compound & symmetry & method & rms electron group velocity at E$_{F}$ [×10⁵ m/s] \\
\hline
WRh5Al4 & P4/mmm & ML-DFT (r2SCAN) & 6.46 \\
Au3 Ga6 Mg4 W1 Y2 & #129 & ML-DFT (r2SCAN) & 5.75 \\
La4 Pd1 Zn1 & #216 & ML-DFT (r2SCAN) & 1.74 \\
In5 Ir3 Mg5 Pd6 & #123 & ML-DFT (r2SCAN) & 7.03 \\
Hf3 P4 Sc1 & #13 & ML-DFT (r2SCAN) & 7.03 \\
Ag1 Al3 Ca2 Ga4 & #115 & ML-DFT (r2SCAN) & 8.4 \\
CaTa2Au3 & P6/mmm & ML-DFT (r2SCAN) & 4.19 \\
Mg3 N8 Ta3 Ti1 & #166 & ML-DFT (r2SCAN) & 5.15 \\